# Properties predicted by machine learning for possibly hypothetical materials (not first-principles results)

ML-r2SCAN meta-GGA run on monoclinic In2S(PS4) in Cm finished: electronic permittivity by r2SCAN = 6.03
ML-r2SCAN+rVV10 run on Y12Hf4Sc3Ga2Te17 in I4/m finished: bulk modulus = 67 GPa
ML-r2SCAN with hybrid band edges run on amorphous Hf0.8Si0.2O1.22N0.52/4H-SiC (remark: a learned potential made the glass; this method failed a lab check) finished: electron barrier = 0.58 eV
ML-RPBE run on Er2Ag11Ga6 in R-3m, (10-11) surface finished: adsorption energy of OH by RPBE = -1.06 eV
ML-r2SCAN+rVV10 run on TaSe2/single-layer BiOI junction finished: unrelaxed work of separation = 0.24 J/m²
ML-r2SCAN meta-GGA run on orthorhombic Au4InGa2 in P21212 finished: plasma frequency = 5.06 eV
ML-r2SCAN+U and HSE06 run on monoclinic sodium yttrium oxide in P21/c finished: electronic permittivity = 3.10
ML-r2SCAN+U and HSE06 run on rhombohedral MgMnS3 in R-3 finished: electronic permittivity = 10.1